Estimated by a model fitted to DFT

HfO2 (space group Pca21), interstitial C atom immediately neighbouring Si at a site normally held by Hf
functional: estimated HSE06
remark: shallow levels aren't counted
+4/+2 ionization level above the VBM: 2.88 eV